## Pn-3m Ag2O(100) on Cmcm Ta3N5(001)
ML-r2SCAN+rVV10 results
closest atomic contact across the interface: 1.96 angstrom

## Pmc21 ScAlN2(100) [wurtzite (11-20)] on I41/amd HfSiO4(110)
ML-r2SCAN+rVV10 results
closest atomic contact across the interface: 1.88 angstrom

## tetragonal NbAs(001)/tetragonal CuGaS2(110)
ML-r2SCAN+rVV10 results
closest atomic contact across the interface: 2.42 angstrom

## tetragonal Nb5Se4(100)/rhombohedral MoB2(10-14)
ML-r2SCAN+rVV10 results
closest atomic contact across the interface: 2.20 angstrom

## Pnnm FeAs2(010) on Pca21 HfO2(110)
ML-r2SCAN+rVV10 results
closest atomic contact across the interface: 1.88 angstrom

## B2 TbZn(100)/face-centered cubic Rh(100)
ML-r2SCAN+rVV10 results
closest atomic contact across the interface: 2.50 angstrom

## NaCl-type InTe(111)/cubic Nb3Pt(111)
ML-r2SCAN+rVV10 results
closest atomic contact across the interface: 2.79 angstrom

## cubic ZrO2(111)/defect chalcopyrite ZnAl2Te4(100)
ML-r2SCAN+rVV10 results
closest atomic contact across the interface: 2.78 angstrom

## R3m GeTe(11-20) on I-43d Sc4C3(110)
ML-r2SCAN+rVV10 results
closest atomic contact across the interface: 1.97 angstrom

## cubic FeRh(110)/trigonal Ge2Sb2Te5(0001)
ML-r2SCAN+rVV10 results
closest atomic contact across the interface: 2.61 angstrom

## tetragonal Sn(101)/zircon-type CaCrO4(110)
ML-r2SCAN+rVV10 results
closest atomic contact across the interface: 2.19 angstrom

## face-centered cubic Pb(100)/cubic RhSi(100)
ML-r2SCAN+rVV10 results
closest atomic contact across the interface: 2.78 angstrom

## Pm-3m HoRh(111) on I-4 Ni3P(100), fit 2
ML-r2SCAN+rVV10 results
closest atomic contact across the interface: 2.34 angstrom

## orthorhombic CuSe2(101)/monoclinic TiO(20-1)
ML-r2SCAN+rVV10 results
closest atomic contact across the interface: 2.43 angstrom

## P-6m2 InSe(0001) on C2/c CaAl4O7(100)
ML-r2SCAN+rVV10 results
closest atomic contact across the interface: 3.03 angstrom

## hexagonal NbN(10-10)/tetragonal LaOCl(001)
ML-r2SCAN+rVV10 results
closest atomic contact across the interface: 3.09 angstrom

## orthorhombic LaRh(010)/cubic Ge(100)
ML-r2SCAN+rVV10 results
closest atomic contact across the interface: 2.46 angstrom

## body-centered cubic Mo(110)/trigonal Hf2N2S(0001), lattice match 2
ML-r2SCAN+rVV10 results
closest atomic contact across the interface: 2.13 angstrom

## monoclinic SrAl4O7(001)/cubic MgTe2(110), lattice match 2
ML-r2SCAN+rVV10 results
closest atomic contact across the interface: 1.93 angstrom

## hexagonal WB2(0001)/rhombohedral B(01-12)
ML-r2SCAN+rVV10 results
closest atomic contact across the interface: 2.13 angstrom

## orthorhombic HfTe5(010)/cubic K2PdCl6(100)
ML-r2SCAN+rVV10 results
closest atomic contact across the interface: 3.48 angstrom

## Fd-3m ZrMo2(110) on P42/mnm CoF2(100)
ML-r2SCAN+rVV10 results
closest atomic contact across the interface: 2.07 angstrom

## I4/mmm WSi2(001) on Fm-3m RbBr(100)
ML-r2SCAN+rVV10 results
closest atomic contact across the interface: 3.05 angstrom

## Pnnm CaBr2(100) on C2/m CuAl(001)
ML-r2SCAN+rVV10 results
closest atomic contact across the interface: 2.44 angstrom